compound & space group & method & interband ε$_2$ averaged over 800–2500 nm \\
\hline
Zn$_6$ReCa$_2$ & P$\bar{3}$m1 & ML-r2SCAN & 46.4 \\
GaZn$_2$Co & P3$_1$21 & ML-r2SCAN & 31.7 \\
SnAl$_2$Pd$_8$ & C2/m & ML-r2SCAN & 32.1 \\
Ir$_6$SnAlZrLa$_7$ & C2 & ML-r2SCAN & 35.7 \\
Nb5Sn4 & I4/m & ML-r2SCAN & 37.4 \\
Mn10Al3Ga2Ge5Sb5 & P21/m & ML-r2SCAN+rVV10 & 34.7 \\
ScMnCo4 & F-43m & ML-r2SCAN & 45.6 \\
Pd$_3$Ag$_2$AlZr$_8$Mg$_3$ & P4/nmm & ML-r2SCAN & 44.3 \\
Bi$_3$Al$_{16}$Hf$_{24}$Ba & I4mm & ML-r2SCAN+rVV10 & 37.0 \\
Ga$_3$Ni$_4$AgCa$_2$ & P$\bar{4}$m2 & ML-r2SCAN & 38.0 \\
GaAg$_9$Ca$_2$ & P4/mmm & ML-r2SCAN & 44.9 \\
Sn$_6$YBa & R$\bar{3}$m & ML-r2SCAN & 63.4 \\
AgRh$_5$Ga$_6$ & Immm & ML-r2SCAN & 32.3 \\
AgIn$_8$Al$_3$ScMg$_2$ & P4/mmm & ML-r2SCAN & 76.1 \\
KPu2N3 & Immm & ML-r2SCAN & 8.0 \\
V$_6$Si$_2$Zn & C222 & ML-r2SCAN & 48.3 \\
La$_2$CoSbAu & P4/nmm & ML-r2SCAN & 24.5 \\
Au$_{12}$Co$_3$Mg & P4/mmm & ML-r2SCAN & 44.4 \\
GaCa$_4$Sb$_4$ & P4$_2$/nmc & ML-r2SCAN+rVV10 & 6.6 \\
Ni$_{10}$ScSi$_2$ & P4/nmm & ML-r2SCAN & 51.9 \\
Zn$_2$NiMg$_3$Y$_3$ & P$\bar{6}$2m & ML-r2SCAN & 32.9 \\
Zn$_4$Co$_2$Y$_3$ & C2/m & ML-r2SCAN & 43.4 \\
Ag$_2$La$_2$GeSi & P3m1 & ML-r2SCAN & 20.8 \\
Ni$_4$NbB$_2$ & Cmmm & ML-r2SCAN & 49.6 \\
Dy2Ga7InP3 & I-4m2 & ML-r2SCAN & 48.7 \\
Cu$_4$Zn$_{10}$V$_{10}$Pa & Cm & ML-r2SCAN & 46.2 \\
Zn20In6Ir5Pd9 & Pmmm & ML-r2SCAN & 40.2 \\
Ni$_2$LaB$_2$ & C2/c & ML-r2SCAN & 30.5 \\
Al$_{11}$PtLa & C2/m & ML-r2SCAN & 83.9 \\
GaNiIrMn & I$\bar{4}$m2 & ML-r2SCAN & 37.4 \\
Ni$_{21}$Ge$_{24}$Pt$_3$Rh$_{16}$ & P2$_1$2$_1$2$_1$ & ML-r2SCAN & 36.0 \\
CaRuSi3 & I4mm & ML-r2SCAN & 45.8 \\